Approximate values from a learned model for real and hypothetical materials (not calculations)

crystal & symmetry & case & theory & m$_e$* [m₀] \\
\hline
Sc2Be4ZnGeS10 & P21/c & - & ML-r²SCAN & 1.5 \\
C$_{22}$H$_{30}$I$_4$O$_2$ & P$\bar{6}$m2, No. 187 & - & ML-r2SCAN+rVV10 & 4 \\
C17H18N2S2 & P21/c & - & ML-r2SCAN+rVV10 & 6 \\
LuNaOS & R3m, No. 160 & - & ML-r²SCAN & 0.6 \\
Ac$_3$TlO$_6$ & Cc, No. 9 & - & ML-r²SCAN & 0.6 \\
Zn$_2$GeO$_3$ & Pma2, No. 28 & - & ML-r²SCAN & 0.7 \\
NaAsF$_6$ (sodium hexafluoroarsenate) & P4/n, No. 85 & - & ML-r²SCAN & 1.0 \\
Ba$_2$GeO$_4$ (barium orthogermanate) & I4/mmm, No. 139 & carriers: electrons & ML-HSE06 with spin-orbit coupling where it matters, over all directions & 0.4 \\